Values estimated by a neural network for materials that may not exist (not simulated directly):

Crystal & Theory & Remark & Static dielectric constant \\
\hline
glassy zirconium hafnium tantalum oxynitride (Zr$_{0.75}$Hf$_{0.17}$Ta$_{0.08}$O$_{1.484}$N$_{0.371}$) & ML-DFT-r2SCAN & a learned potential made the glass & 26 \\